Q: What does ML-r²SCAN+rVV10 with HSE06 band edges give for the Cu(111)/1L-MoS<sub>2</sub> junction (remark: this method failed a lab check)?
A: The n-SBH is 0.5 eV.

Task: estimate the ML-r²SCAN+rVV10 with HSE06 band edges result for the NiSi<sub>2</sub>(110)/1L-antimonene junction (remark: this method failed a lab check).
Answer: n-SBH 0.8 eV

Q: What does ML-r²SCAN+rVV10 with HSE06 band edges give for monolayer BiOBr on Cu(100) (remark: this method failed a lab check)?
A: The n-SBH is -0.5 eV.

Q: What does ML-r²SCAN+rVV10 with HSE06 band edges give for the ZrC(100)/1L-ZrS<sub>2</sub> junction (remark: this method failed a lab check)?
A: The n-SBH is 0.3 eV.

Q: What does ML-r²SCAN+rVV10 with HSE06 band edges give for monolayer SnSe2 on Ag(110) (remark: this method failed a lab check)?
A: The n-SBH is 0.0 eV.

Task: estimate the ML-r²SCAN+rVV10 with HSE06 band edges result for the CoSi<sub>2</sub>(110)/1L-InSe junction (remark: this method failed a lab check).
Answer: n-SBH 0.5 eV

Task: estimate the ML-r²SCAN+rVV10 with HSE06 band edges result for the Co(10-10)/1L-PdSe<sub>2</sub> junction (remark: this method failed a lab check).
Answer: n-SBH 1.1 eV

Task: estimate the ML-r²SCAN+rVV10 with HSE06 band edges result for the VN(100)/1L-TiS<sub>3</sub> junction (remark: this method failed a lab check).
Answer: n-SBH 0.1 eV

Q: What does ML-r²SCAN+rVV10 with HSE06 band edges give for monolayer Sb2Te3 on Re(10-10) (remark: this method failed a lab check)?
A: The n-SBH is -0.1 eV.

Task: estimate the ML-r²SCAN+rVV10 with HSE06 band edges result for the Ta<sub>2</sub>Se/1L-HfSe<sub>2</sub> junction (remark: this method failed a lab check).
Answer: n-SBH 0.2 eV

Task: estimate the ML-r²SCAN+rVV10 with HSE06 band edges result for the Ga(010)/1L-ZrS<sub>3</sub> junction (remark: this method failed a lab check).
Answer: n-SBH 0.1 eV

Task: estimate the ML-r²SCAN+rVV10 with HSE06 band edges result for the Cu(111)/1L-GaS junction (remark: this method failed a lab check).
Answer: n-SBH 0.6 eV